# Output of a DFT surrogate for real and hypothetical materials (not simulated directly)

ML-DFT (r2SCAN) gives LiMg<sub>2</sub>AlTe<sub>4</sub> (#82) a heat of formation of -0.94 eV atom⁻¹.

ML-DFT (r2SCAN) gives Na2HfTeO6 (P21/c) a heat of formation of -2.27 eV atom⁻¹.

ML-r²SCAN+U gives AlFeCl<sub>2</sub>O<sub>10</sub> (#14) a heat of formation of -1.07 eV atom⁻¹.

ML-DFT (r2SCAN) predicts that NaPd2 (Cmcm) has a heat of formation of -0.11 eV atom⁻¹.